Learned estimates of DFT results for real and hypothetical materials

Crystal  Space group  Theory  Remark  Predicted onset–gap separation (E_onset − E_gap) [eV]
DyAsO4  I41/amd, no. 141  ML-r2SCAN shifted to the HSE06 gap  4f levels left out  0.35